Surrogate-model predictions

P4/nmm Ta2Se(001) on P63/mmc AgCoO2(0001) was studied in ML-estimated r2SCAN+rVV10 (remark: this method failed a lab check: work of separation), where its ideal work of separation equals 1.11 J/m^2.

Within ML-estimated r2SCAN+rVV10, BiCuS$_{2}$(001) (Pnma) on a Bi$_{2}$O$_{2}$S(110) (Pnnm) substrate is found to have an ideal work of separation of 0.53 J/m^2.

Within ML-estimated r2SCAN+rVV10, Pm-3m PdCu3(111) on R-3c Ni3C(01-12) is found to have an ideal work of separation of 3.87 J/m^2.

Within ML-estimated r2SCAN+rVV10, Fm-3m Cs2TeBr6(111) on P-3m1 CaCd2P2(0001) is found to have an ideal work of separation of 0.42 J/m^2.

Within ML-estimated r2SCAN+rVV10, Pm-3m TiRu(100) on I-4 Zr3Te(100) is found to have an ideal work of separation of 4.04 J/m^2.

the ZrSi$_{2}$(001)–Pt(001) interface was studied in ML-estimated r2SCAN+rVV10 (remark: this method has passed no lab check, and failed one on pairs that react), where its ideal work of separation equals 4.89 J/m^2.

MoC(10$\bar{1}$0) (P$\bar{6}$m2) on an Al(110) (Fm$\bar{3}$m) substrate was studied in ML-estimated r2SCAN+rVV10, where its ideal work of separation equals 3.66 J/m^2.

Sc$_{5}$Ge$_{3}$(10$\bar{1}$1) (P6$_{3}$/mcm) on a CaCd$_{2}$As$_{2}$(0001) (P$\bar{3}$m1) substrate was studied in ML-estimated r2SCAN+rVV10 (remark: this method failed a lab check: work of separation), where its ideal work of separation equals 1.6 J/m^2.